Estimates, from a fitted model

For each compound: ML-estimated band gap [electron-volts]; ML-estimated maximum zone-centre phonon frequency [cm⁻¹]; ML-estimated shear modulus G [gigapascals]
RbAg2PSe4 is 2.20 410 11.7
KAl3Ag3AuSe8 is 2.08 400 14.6
Al3Te0.3P2.7 is 2.14 470 44.2
Sr2Li2ZnSe1.8S0.2O2 is 3.29 580 38.6
Cs3Ga3Ge5.6Si1.4O20 is 5.10 1000 36.5
Cd(Al15Te23)2 is 2.03 390 15.1
HoOBr (P4/nmm, No. 129) is 5.59 520 28.9
ZrOSe0.94S0.06 is 2.29 570 48.4
CsBr0.1I0.9 is 5.92 73 7.0
C2/m Mo0.98W0.02Pb2O5 is 4.16 910 15.1
Cs2Te2(BrCl)3 is 2.07 280 6.5
CdCu2Sn0.77Ge0.23Se4 is 0.98 250 21.4
Sr2Sm0.98Pr0.02SbO6 is 4.05 720 68
BaCd2HBr5 is 3.69 830 8.9
RbZn4Ga5S12 is 3.28 410 24.1
Rb2Zn3S4 is 3.82 360 18.8